These calculated values have been blurred a little, so none is exact

monoclinic hafnium(IV) oxide (P21/c), F at the O position neighboring the Hf vacancy | approximate HSE06 (remark: v_Hf(-4) may not be converged) | binding energy E_b for Fermi energy at mid-gap (energy cost of separating the pair): 1.74 eV